ML estimates for possibly hypothetical materials

We ran ML-r2SCAN+rVV10 on the interface between Sb(0001) and WO3(010) and found that its interlayer distance at the interface is 2.00 angstrom.

When amorphous As7Te84S9 is calculated with ML-r2SCAN+rVV10 (remark: a learned potential made the glass), the mean coordination number (MCN) is 2.3.